Estimates, from a fitted model

For each compound: ML-estimated low-frequency dielectric constant; ML-estimated band gap [electron volts]
La3AlSe6, 16.4, 2.09
Tb(LuO2)3, 12.6, 5.23
SrY2MnO6, 18.0, 2.07
PbTi0.53Sn0.47O3, 791, 3.23
Li3TaB0.0304Bi0.0456O4.115, 18.3, 4.56
KCoSbO4, 8.7, 2.38
AuAsO4, 5.8, 2.69
GdCo0.05B2.95O6 (C2/c), 8.2, 5.51
Ti(NiO2)2, 11.2, 2.76
Zn2WI2O3, 8.5, 2.53
Dy0.3Mn1.7O2.28S0.66, 13.4, 2.37
Ba3Nb2O5H2, 18.1, 1.76
CsLi(NH2)2, 7.4, 3.55
LiNi0.92Zn0.08PO4, 7.5, 5.05
HfI4O12, 14.9, 4.18
Ca4Tm3ErO10, 17.9, 5.59